Estimates, from a fitted model

Columns: ML-estimated thermal conductivity [W/(m K)]; ML-estimated Debye temperature [K]
Ca6S8Ti 2.04, 392
Al0.91Ga0.09N 29.5, 899
CaGa2Si2 7.3, 395
CdGeMgO4 3.57, 435
Na2O3Re [C2/m] 4.49, 434
FeSCl 4.95, 260
Tb6FeS2 1.42, 222
LaOsSb3 6.2, 228
K2Ba2Zn3Ge2As6 1.21, 233
Zr0.3Hf0.7NiSb 9.6, 293
CRhY 10.7, 354
Cs3TcNi3O3F10 1.14, 232
Eu2.94La0.06Ga5O12 [#230] 5.4, 478
Mg3WN4 11.3, 514
Ba0.95Sr0.05Cl2 [Fm-3m] 1.53, 206
Ca0.96Cd0.04F2 6.5, 497
In0.75B0.25N 14.8, 460
BaBiSe 4.41, 152
Ag3As7Ge 1.02, 236
Y0.995Sm0.005VO4 9.6, 474
Eu2Ba0.4Cd0.6P2 1.44, 242
Na3VS3.91Te0.09 1.02, 243
MnO13Ti3W2 2.46, 469
Bi2K2Li3SbSe7 0.53, 192
NaTe2Eu 1.61, 160
As3Ru 9.7, 388
Fe5In3O12 [#230] 7.8, 504
CaO3Pb 2.77, 380
AsCsMg 2.30, 213
ScBr3 1.70, 165
Cs0.08Li0.92F 3.93, 542
LaS2Tl 1.22, 195